To the reader: each result here is what a machine-learned model estimates the named functional would give, not a calculation or measurement. Some random noise has been added.

For reference, the ML-estimated HSE06 binding energy (cost of moving the two defects far apart, all species neutral) for a single Fe interstitial adjacent to the In_B substitutional defect in cubic BN is 1.06 eV.
For interstitial Pt bound to the vacancy-dopant cluster Mg3V in silicon, the trap binding energy (last interstitial only, all species neutral, positive if trapped) expected from ML-estimated HSE06 is 3.2 eV.
For a system consisting of a single Ge atom replacing Ti in the first coordination shell of Pd on the Ti sublattice in anatase TiO2, the ML-estimated HSE06 pair binding strength (energy by which the neutral pair lies below its separate neutral constituents) is about 0.5 eV.
Q: What is the ML-estimated HSE06 defect binding energy (pair and separate parts all uncharged, positive means bound) for the nearest-neighbour pair of the Ni_i defect and an extra Fe atom between lattice sites in 3C-SiC? A: about 1.59 eV.
For the 1NN complex of interstitial vanadium with a single N atom replacing O in polar orthorhombic HfO2, ML-estimated HSE06 gives the neutral-pair binding energy as about 4.6 eV.
Based on ML-estimated HSE06, the pairing energy (isolated neutral defects minus neutral pair, positive if bound) for the nearest-neighbour pair of Si substituting for Sn and a single Bi atom replacing Sn in rutile SnO2 is estimated at about 0.3 eV.
For the Cu(001)/ScB2(10-11) (aluminium diboride structure) interface after the addition of 4.8e14 atoms/cm² of Mg (remark: this method has passed no lab check, and failed one on pairs that react), the relaxed work of separation at the ML-estimated r2SCAN+rVV10 level of theory is about 2.92 J/m².
For Pd(111) on A-type sesquioxide-type La2O3(0001) with 13.1 atoms of Cr per square nanometre between them (remark: this method failed a lab check: a work of adhesion's change between two substrates), we find the ML-estimated r2SCAN+rVV10 separation energy per unit area (after relaxation, impurity kept on the side that minimizes the energy) to be 1.4 J/m2.
At the ML-estimated HSE06 level, the defect-pair binding energy (all species neutral, positive for attraction) for one Al atom in an interstitial position and Cd substituting for Ge on neighbouring sites in SiGe is 2.1 eV.
The binding energy (separated minus paired, all defects neutral) obtained with ML-estimated HSE06 for SiGe, ordered as zinc blende (the real alloy is random) containing Ag substituting for Si and an interstitial Cu atom as nearest neighbours is about 1.4 eV.
